# Values estimated by a neural network for real and hypothetical materials (not calculations)

compound; space group; theory; phonon-limited resistivity at 300 K [μΩ cm]
VCoOs; #194; ML-r²SCAN; 21
CsLaRh4; F-43m; ML-r²SCAN; 58
Ba3Ag9Zn2; #71; ML-r²SCAN; 33
Ti5Zr6; #3; ML-r²SCAN; 143